Q: What does ML-HSE06 give for BaLa$_2$O$_4$ (space group C2/c, #15)?
A: The n$_{max}$ − n$_{min}$ is 0.031.